# Approximate values from a learned model for possibly hypothetical materials

ML-r2SCANh gives Ta₂SrO₄ (space group Pbcm, #57) a high-frequency dielectric constant of 7.04.